A fitted model's guesses for materials that may not exist (not simulated directly).

ML-r2SCAN meta-GGA run on Na₂Bi₂(C₂O₄)F₆ [Imm2] finished: ω_LO,max at Γ = 1685 1/cm
ML-r2SCAN+rVV10 run on ordered Ba₀.₅Ca₀.₅As₀.₅P₀.₅ [P2₁] finished: ω_LO,max at Γ = 335 1/cm
ML-r2SCAN+rVV10 run on In(PoO₃)F [P2₁/c] finished: ω_LO,max at Γ = 708 1/cm
ML-r2SCAN meta-GGA run on CuSr₂AsS₄ [I4̄2m] finished: ω_LO,max at Γ = 356 1/cm
ML-r2SCAN meta-GGA run on KNaScInO4 [P21/m] finished: ω_LO,max at Γ = 624 1/cm
ML-r2SCAN+U run on Sr2FeC2O7 [P21212] finished: ω_LO,max at Γ = 1538 1/cm
ML-r2SCAN+U run on SrFeTeO6 [C2] finished: ω_LO,max at Γ = 716 1/cm
ML-r2SCAN+U run on FeAsO4 [P21/c] finished: ω_LO,max at Γ = 957 1/cm
ML-r2SCAN+rVV10 run on Ca₃SnSe₄ [P4/mmm] finished: ω_LO,max at Γ = 243 1/cm
ML-r2SCAN meta-GGA run on YScGa₂Si₂F₁₂ [P2₁] finished: ω_LO,max at Γ = 772 1/cm
ML-r2SCAN+rVV10 run on CaTa2F12 [C2] finished: ω_LO,max at Γ = 727 1/cm
ML-r2SCAN meta-GGA run on LaYAl₃Ga₃N₈ [C2] finished: ω_LO,max at Γ = 834 1/cm